# Properties predicted by machine learning for materials that may not exist

- Ca on top of InAlP₂(001): ML-r²SCAN specific interface energy γ_i -2.73 J/m^2
- BaTiO₃(112̄0) [R3m]/BaZnOS(010) [Cmcm] interface: ML-r²SCAN+rVV10 with HSE06 band edges valence band offset of BaTiO₃ with respect to BaZnOS -1.33 eV
- Ba₂CuSn intermetallic [Amm2]: ML-r²SCAN compression modulus 24.9 GPa
- MgB₂ on top of Ge(110): ML-r²SCAN with HSE06 band edges (remark: this method failed a lab check) Schottky barrier Φ_n 0.54 eV
- Co₈₇W₁₃ glass: ML-r²SCAN (remark: a learned potential made the glass; the modulus is about 15% above a fully relaxed glass's) E 175 GPa
- RbInReF₆ (rubidium indium rhenium fluoride) [P3̄1c]: ML-HSE06 estimated electronic band gap 3.39 eV
- TaN-terminated tungsten carbide-structured TaN(101̄1) with a Rh(111) overlayer: ML-r²SCAN+rVV10 (remark: this method failed a lab check) interfacial cleavage energy 4.20 J/m^2
- CaBi4S7 [Cm]: ML-r²SCAN+rVV10 compression modulus 40.7 GPa
- amorphous Sb17Ge19Te47In17: ML-r²SCAN+rVV10 (remark: a learned potential made the glass) E 27.9 GPa
- SnSi₇N₈ [P6₃mc]: ML-r²SCAN compression modulus 182 GPa
- KDy₂Cl₇ (potassium dysprosium chloride) [Pnma]: ML-HSE06 (remark: 4f levels left out) estimated electronic band gap 5.90 eV
- MoFeO₃ (molybdenum iron oxide) [R3̄c]: ML-r²SCAN+U, with HSE06's ε∞ ε(0) 20.2